# Values estimated by a neural network for possibly hypothetical materials (not first-principles results)

Formula & Symmetry & Case & Theory & Ionization potential [eV] \\
\hline
ZnBaGeO$_4$(10-10) surface & P6$_3$, No. 173 & - & ML-r2SCAN & 5.4 \\
AlHg$_2$AgS$_4$(001) surface & I-42m, No. 121 & - & ML-r2SCAN+rVV10 & 5.8 \\
Zn$_2$MgO$_2$Se(100) surface & Imm2, No. 44 & - & ML-r2SCAN+rVV10 & 5.9 \\
Al$_2$TeO$_6$(110) surface & Pbcn, No. 60 & - & ML-r2SCAN & 7.5 \\
Al$_2$Hg$_3$S$_6$(001) surface & C2, No. 5 & - & ML-r2SCAN & 6.2 \\
SiPN$_3$(311) surface & P2$_1$, No. 4 & - & ML-r2SCAN+rVV10 & 7.0 \\
ScCdAsSe(11-20) surface & P3m1, No. 156 & - & ML-r2SCAN+rVV10 & 5.2 \\
GaCd$_2$LiS$_4$(102) surface & I-42m, No. 121 & - & ML-r2SCAN & 6.3 \\
BP(0001) surface & P6$_3$mc, No. 186 & - & ML-r2SCAN+rVV10 & 5.5 \\
W$_2$BeN$_4$(01-18) surface & R3m, No. 160 & - & ML-r2SCAN+rVV10 & 4.4 \\
ZnY$_2$BaS$_5$(102) surface & I4/mcm, No. 140 & - & ML-r2SCAN+rVV10 & 5.4 \\
SbAlC2 & P3m1 & (11-20) surface & ML-r2SCAN+rVV10 & 5.1 \\
ZrLi$_2$O$_3$(100) surface & C2/m, No. 12 & - & ML-r2SCAN & 5.7 \\
HXeBO(131) surface & C2/m, No. 12 & - & ML-r2SCAN+rVV10 & 6.1 \\
C$_8$H$_{12}$I$_2$N$_4$Se$_2$(01-1) surface & P-1, No. 2 & - & ML-r2SCAN+rVV10 & 5.6 \\
SnUBr$_6$(2-1-11) surface & P-31m, No. 162 & - & ML-r2SCAN+U & 6.4 \\
argyrodite Li$_6$O$_5$PCl(110) surface & - & - & ML-r2SCAN & 5.9 \\
Gd6IrO12 & R-3 & (0001) surface & ML-r2SCAN & 5.6 \\
Ag2BeSiS4 & Pc, monoclinic & (010)-oriented surface & ML-r2SCAN+rVV10 & 6.2 \\
Ti$_7$HfMg$_{16}$O$_{32}$(20-1) surface & C2, No. 5 & - & ML-r2SCAN & 6.0 \\
Sb$_2$AlN$_3$(100) surface & Cmc2$_1$, No. 36 & - & ML-r2SCAN+rVV10 & 4.9 \\
MgLiPO$_4$(121) surface & Pnma, No. 62 & - & ML-r2SCAN & 6.8 \\
MnNO$_3$(10-14) surface & R-3c, No. 167 & - & ML-r2SCAN+U+rVV10 & 6.0 \\
CdMg$_4$S$_5$(11-20) surface & R3m, No. 160 & - & ML-r2SCAN & 6.3 \\
Gd3InO6 & R-3 & (21-34) surface & ML-r2SCAN & 4.7 \\
VSr$_3$O$_5$(001) surface & P42$_1$2, No. 90 & - & ML-r2SCAN & 1.7 \\
Be4GeSiO8 & F-43m & (310) surface & ML-r2SCAN & 7.2 \\
BiBaNa(11-21) surface & P-62m, No. 189 & - & ML-r2SCAN & 3.3 \\
AlKSe$_2$(111) surface & I4/mcm, No. 140 & - & ML-r2SCAN+rVV10 & 5.2 \\
MgGeTeO$_6$(0001) surface & P-31c, No. 163 & - & ML-r2SCAN & 7.2 \\
BiCsS$_2$(100) surface & P2$_1$/c, No. 14 & - & ML-r2SCAN+rVV10 & 4.5 \\
SnBeAs$_2$(230) surface & Pna2$_1$, No. 33 & - & ML-r2SCAN & 5.1 \\